monoclinic C14H15GaOFe (Pc, monoclinic) by ML-r²SCAN+rVV10 → hole effective mass 24.5 m_e
RbNi2S3 (P-3m1) by ML-r²SCAN → hole effective mass 4.0 m_e
monoclinic C12H16CaN12O16Rb2 (C2/m, monoclinic) by ML-r²SCAN+rVV10 → hole effective mass 18.4 m_e
monoclinic CoSrSbO5 (C2/c, monoclinic) by ML-r²SCAN+U → hole effective mass 3.7 m_e